Read every value below as a machine-learned estimate of what the stated method would give, not as a calculation or measurement. Some random noise has been added.

For a system consisting of the Pt_i–Te_C center in diamond (carbon), the ML-DFT-HSE06 binding energy of the complex (positive = bound) for neutral pair from neutral constituents is 2.70 eV.
In ML-DFT-HSE06, the pair binding energy (positive = bound) for neutral pair from neutral constituents associated with a Se–Cu defect pair (Se$_\text{O}$–Cu$_\text{i}$) in beta-gallium oxide is -0.5 eV.
ML-DFT-HSE06 binding energy (positive if they attract) (between neutral defects) for the Se$_{\mathrm{S}}$–Bi$_{\mathrm{S}}$ complex in 2H-MoS$_{2}$ (P6$_{3}$/mmc): 0.2 eV.
For the E_bind (neutral defects, isolated defects minus complex) for Re_Hf-Wᵢ in ordered Hf₀.₅Zr₀.₅O₂ (Pc, No. 7, atomically ordered alloy), the ML-DFT-HSE06 value is 5.94 eV.
When Ba substituting for Sn complexed with Ti at an interstitial site in α-SnO (P4/nmm) is treated with ML-DFT-HSE06, the binding energy for neutral defects (positive if bound) is 0.89 eV.
The ML-DFT-HSE06 value of the binding energy (positive if they attract) (between neutral defects) for vanadium in an interstitial position adjacent to O-site N in bixbyite indium oxide (No. 206) is 3.6 eV.
In this work, the pair binding energy (energy of the isolated neutral defects minus that of the neutral pair) for the 1NN complex of an adsorbed Mo atom with the Be-on-W substitution in single-layer tungsten disulfide at the ML-DFT-HSE06 level is 5.21 eV.
For the fluorine–hafnium complex (F(i)–Hf(i)) in zinc-blende ZnS, ML-DFT-HSE06 gives the binding energy Eb for neutral pair from neutral constituents (positive if bound) as 3.28 eV.
Result for the (Ni_i + Va_Cu) complex in cuprite red copper oxide, ML-DFT-HSE06 level, binding energy (positive if they attract) (between neutral defects): 3.2 eV.
For the Re–Cu complex (Re_In–Cuᵢ) in CuAu-type GaInAs₂ (long-range-ordered alloy), we find the ML-DFT-HSE06 binding energy (> 0 is attractive) for neutral defects to be about 0.33 eV.
For the binding energy (isolated defects minus complex) for neutral pair from neutral constituents of the Bi-Ru pair ($\mathrm{Bi_{O}}$–$\mathrm{Ru_{Si}}$) in zircon-type ZrSiO$_4$, ML-DFT-HSE06 yields 3.5 eV.
With the ML-DFT-HSE06 functional, the binding energy of the complex for neutral defects (energy released on pairing) for an In–Zn defect pair (In_Sr–Znᵢ) in antiferrodistortive SrTiO₃ works out to 3.1 eV.
For the binding energy (positive if they attract) (between neutral defects) of a vacancy–magnesium defect pair (V_Si–Mg_Si) in zircon-type hafnium silicate, ML-DFT-HSE06 yields 1.4 eV.
